These calculated values have been blurred a little, so none is exact

Q: What does approximate hybrid DFT (HSE06) give for C on Ga's site next to Mg on Ga's site in wurtzite GaN (space group P63mc)?
A: The transition level above valence band (+1/0) is 0.91 eV.

Q: What does approximate hybrid DFT (HSE06) give for nitrogen at the oxygen position neighboring hydrogen at an interstitial site in hexagonal La$_{2}$O$_{3}$ (remark: the host may rearrange around N_O–H_i(+6); N_O–H_i(+6) may not be converged; N_O–H_i(+5) may not be converged)?
A: The transition level above valence band (+6/+5) is 0.72 eV.